Calculated results with some random noise added

Calculations on Ti on Ga's site next to a vacancy of Ga in beta-Ga2O3 [C2/m] with approximate HSE06 hybrid DFT yield a charge-state transition level (+1/0) under the CBM of 3.61 eV.

With approximate HSE06 hybrid DFT, we obtain for Au at a substitutional site in c-Si (remark: at or just beyond a band edge in HSE06) a charge-state transition level (+2/+1) under the CBM of 1.37 eV.

Calculations on a Mn dopant on a Ga site paired with a B dopant on a Ga site in wurtzite GaN [P63mc] with approximate HSE06 hybrid DFT yield a charge-state transition level (0/-1) under the CBM of 1.44 eV.

Calculations on a native N interstitial paired with a native N interstitial in w-AlN with approximate HSE06 hybrid DFT yield a charge-state transition level (+2/+1) under the CBM of 3.89 eV.